Values estimated by a neural network for known or invented materials (not simulated directly).

| Compound | Theory | Remark | Estimated optical band gap Eg from the Tauc plot [eV] |
|---|---|---|---|
| Se-Te-Al-Ga glass (39 at.% Te, 11 at.% Al and 9 at.% Ga, balance Se) | ML-r2SCAN with HSE06's shift | a learned potential made the glass; this method failed a lab check | 0.81 |
| tellurium yttrium oxide glass (Te0.76Y0.24O1.88) | ML-r2SCAN with HSE06's shift | a learned potential made the glass; this method failed a lab check | 3.71 |